Predictions of a model fitted to DFT for materials that may not exist (not first-principles results):

Task: estimate the ML-r2SCAN+rVV10 result for cubic HfW<sub>2</sub>(111) deposited on cubic zirconium carbide (100) (remark: this method failed a lab check).
Answer: work of separation 4.08 J/m^2

Task: estimate the ML-r2SCAN+rVV10 result for amorphous Ta83Ba13Ti4 oxide (remark: a learned potential made the glass).
Answer: Young's modulus (Y) 82 GPa

Q: What does ML-r2SCAN give for tetragonal ZrTiMnIn intermetallic (P4/mbm)?
A: The modulus of elasticity in shear is 46.0 GPa.

Q: What does ML-r2SCAN with HSE06's shift give for amorphous Ta57Hf39Al4 oxide (remark: a learned potential made the glass; this method failed a lab check)?
A: The estimated Tauc band gap is 4.81 eV.

Q: What does ML-r2SCAN+U give for the (10-1) surface plane of monoclinic Ca<sub>2</sub>NiTeO<sub>6</sub> (P2<sub>1</sub>/c)?
A: The surface energy σ is 1.44 J/m^2.

Task: estimate the ML-r2SCAN+rVV10 with HSE06 band edges result for P4/mmm FePt(001) on P42/mnm SnO2(110) (remark: this method failed a lab check).
Answer: Schottky barrier height for electrons -0.26 eV

Task: estimate the ML-r2SCAN result for the (11-23) surface plane of rhombohedral niobium tin germanide (Nb<sub>12</sub>SnGe<sub>3</sub>) (R-3c).
Answer: surface energy σ 2.05 J/m^2

Q: What does ML-r2SCAN with HSE06 band edges give for substitutional Li on the Mg site (Li<sub>Mg</sub>) in orthorhombic magnesium selenate (MgSeO<sub>4</sub>) (Pnma) (remark: further charges may be stable)?
A: The (0/1-) thermodynamic transition level above the valence band edge is 1.74 eV.

Q: What does ML-r2SCAN+rVV10 give for the (001) surface of K4Ca2U2CdTe10 (Cmm2)?
A: The ionisation energy is 4.43 eV.

Q: What does ML-r2SCAN on a learned potential's paths give for interstitial Si diffusion in monoclinic KSi<sub>8</sub>As<sub>3</sub> (C2/m) (ion charge: 2, path: the easiest)?
A: The migration energy is 0.68 eV.

Q: What does ML-r2SCAN+rVV10 give for tungsten disulfide monolayer contacted by rhodium ditelluride?
A: The unrelaxed work of adhesion is 0.30 J/m^2.

Q: What does ML-r2SCAN give for hexagonal La<sub>5</sub>Pb<sub>3</sub> intermetallic (P6<sub>3</sub>/mcm)?
A: The estimated band gap is 0.00 eV.

Q: What does ML-r2SCAN+rVV10 give for Zr3V2CS3O5 (P2/m)?
A: The modulus of elasticity in shear is 57 GPa.

Task: estimate the ML-r2SCAN+rVV10 result for Cu3Au(111) on ZrO2(111) (baddeleyite structure) (remark: this method failed a lab check).
Answer: work of separation 0.88 J/m^2

Q: What does ML-r2SCAN give for NdCo₂Mn₂ (I4/mmm) (remark: 4f levels left out)?
A: The estimated band gap is 0.00 eV.

Q: What does ML-r2SCAN+rVV10 with HSE06 band edges give for tetragonal SrGa<sub>4</sub>(112) on cubic cadmium fluoride (110) (remark: this method failed a lab check)?
A: The Schottky barrier height for electrons is 0.09 eV.

Task: estimate the ML-r2SCAN+rVV10 with HSE06 band edges result for K on the S site (K<sub>S</sub>) in monoclinic potassium manganese zirconium sulfide (K<sub>2</sub>MnZr<sub>2</sub>S<sub>6</sub>) (Pc) (remark: further charges may be stable).
Answer: (0/1-) thermodynamic transition level above the valence band edge 1.95 eV

Q: What does ML-r2SCAN+rVV10 with HSE06 band edges give for cubic ytterbium(100) on cubic praseodymium nitride (100) (remark: this method failed a lab check; 4f levels left out)?
A: The Schottky barrier height for electrons is -0.48 eV.

Task: estimate the ML-r2SCAN result for the (01-11) surface plane of rhombohedral holmium samarium aluminum oxide (HoSmAl<sub>2</sub>O<sub>6</sub>) (R32) (remark: 4f levels left out).
Answer: ionisation energy 6.58 eV

Q: What does ML-r2SCAN+rVV10 give for Na2ZnSn2P4 (P-4m2)?
A: The enthalpy of formation is -0.29 eV per atom.

Q: What does ML-r2SCAN give for the (101) surface plane of tetragonal CaCoFeNbN<sub>4</sub> (P-42<sub>1</sub>m)?
A: The surface energy σ is 1.38 J/m^2.

Q: What does ML-r2SCAN give for BaAl4Nb2O12 (I4/m)?
A: The static relative permittivity is 17.9.

Task: estimate the ML-r2SCAN result for gallium arsenide (110) covered by Ta<sub>2</sub>Co.
Answer: interfacial energy 0.92 J/m^2

Q: What does ML-r2SCAN give for amorphous Lu<sub>36.2</sub>Hf<sub>3.1</sub>O<sub>60.6</sub> (remark: a learned potential made the glass)?
A: The DC dielectric constant is 15.6.

Q: What does ML-PBEsol give for the (001) surface plane of monoclinic La<sub>3</sub>Rh<sub>2</sub>Pt intermetallic (P2<sub>1</sub>/m)?
A: The surface energy σ is 0.94 J/m^2.

Q: What does an ML model of a dielectric-dependent hybrid+SOC give for β-AlIn0.5Ga0.5O3/β-In0.25Ga1.75O3 on β-Al0.75In0.5Ga0.75O3(010) (remark: this method failed a lab check)?
A: The valence band step from β-In<sub>0.25</sub>Ga<sub>1.75</sub>O<sub>3</sub> to β-AlIn<sub>0.5</sub>Ga<sub>0.5</sub>O<sub>3</sub> is -0.06 eV.

Task: estimate the ML-r2SCAN result for amorphous La–Si–Ti–O–N (20.4 at.% La, 15.2 at.% Si, 4.4 at.% Ti, 40.8 at.% O and 19.2 at.% N) (remark: a learned potential made the glass).
Answer: formation energy E<sub>f</sub> -2.73 eV per atom

Task: estimate the ML-r2SCAN+rVV10 with HSE06 band edges result for Fm-3m TiN(100) on Pna21 ZnGeN2(120) (remark: this method failed a lab check).
Answer: Schottky barrier height for electrons 1.13 eV

Task: estimate the ML-BEEF-vdW, on RPBE's structures result for the (10-10) surface plane of hexagonal InSn<sub>2</sub>Au<sub>8</sub> intermetallic (P6<sub>3</sub>).
Answer: energy of adsorption E<sub>ad</sub> of oxygen at the BEEF-vdW level 1.28 eV

Q: What does ML-r2SCAN give for trigonal Hf<sub>2</sub>CI<sub>2</sub> (P-3m1)?
A: The B<sub>0</sub> is 39.8 GPa.

Q: What does ML-r2SCAN+rVV10 give for the (01-18) surface plane of rhombohedral InSnSiAs (R3m)?
A: The surface energy σ is 0.84 J/m^2.

Task: estimate the ML-HSE06+SOC result for AlAs0.75Sb0.25/In0.5Al0.4375Ga0.0625As0.875Sb0.125 on GaAs0.75Sb0.25(001) (remark: this method failed a lab check).
Answer: valence band step from In<sub>0.5</sub>Al<sub>0.4375</sub>Ga<sub>0.0625</sub>As<sub>0.875</sub>Sb<sub>0.125</sub> to AlAs<sub>0.75</sub>Sb<sub>0.25</sub> -0.24 eV